Calculated results with some random noise added

{"formula": "HfO2", "sg": "Pca21", "case": "nearest-neighbour pair of Mg at a site normally held by Hf and Si occupying one Hf site", "xc": "approximate HSE06", "transition level above valence band (-2/-3) [eV]": 5.63}